ML estimates (not simulated directly).

When SrInCrAg₃ (P2₁/m) is calculated with ML-r²SCAN+rVV10, the net magnetic moment μ is 0.00 μB/atom.
We ran ML-r²SCAN+U+rVV10 on MoGe₂F₆ (C2/c) and found that its net magnetic moment μ is 0.00 μB/atom.
When Pd15VRu8Pt8 (F-43m) is calculated with ML-r²SCAN, the net magnetic moment μ is 0.00 μB/atom.
We ran ML-HSE on CuWO₂ (P6₃/mmc) and found that its net magnetic moment μ is 0.00 μB/atom.
When MgAs₂PdO (Fddd) is calculated with ML-r²SCAN, the net magnetic moment μ is 0.00 μB/atom.
When Y6PbN2Se (Fm-3m) is calculated with ML-HSE, the net magnetic moment μ is 0.01 μB/atom.
We ran ML-r²SCAN on K₂Rb₂W₃S₇ (I4cm) and found that its net magnetic moment μ is 0.00 μB/atom.
When In₂Hf₄N₃ (P3̄m1) is calculated with ML-r²SCAN, the net magnetic moment μ is 0.00 μB/atom.
When V₂Zn (P4/nmm) is calculated with ML-r²SCAN, the net magnetic moment μ is 0.00 μB/atom.
We ran ML-r²SCAN on Li₃Hf₈AgRu₄Pb₈ (Pmmm) and found that its net magnetic moment μ is 0.00 μB/atom.
When TlV3O8 (P21/m) is calculated with ML-r²SCAN, the net magnetic moment μ is 0.00 μB/atom.
When AgAuReCl₆ (R3̄) is calculated with ML-r²SCAN+rVV10, the net magnetic moment μ is 0.00 μB/atom.